trigonal Nb3HC2O (space group P-3m1), (0001) surface plane / ML-r2SCAN / work function 6.11 eV
Ca6Ti3Nb3Cr8N22 (space group P2/m), (20-1) surface / ML-r2SCAN / work function 3.34 eV
tetragonal Zn4Si (space group I4/m), (001) surface plane / ML-r2SCAN / work function 4.27 eV
BaAu3Si (space group P4/nmm), (201) surface / ML-r2SCAN / work function 3.46 eV